crystal; symmetry; case; functional; result
AlAs(110) [F-43m] deposited on LaN(100) [Fm-3m]; -; -; ML-r2SCAN+rVV10 with HSE06 band edges; electron barrier from LaN into AlAs 1.5 eV
Na₅AgS₃; C2/c; -; ML-r2SCAN + spin-orbit coupling; linear-in-k valence-band spin-splitting parameter 0.000 eV Å
NiVO3; P-1; at 300 K; ML-r2SCAN+U; κ-weighted median phonon speed 4.0 km s⁻¹
V₂AgSr; P4/mmm; -; ML-DFT-r2SCAN; ε′(633 nm) 3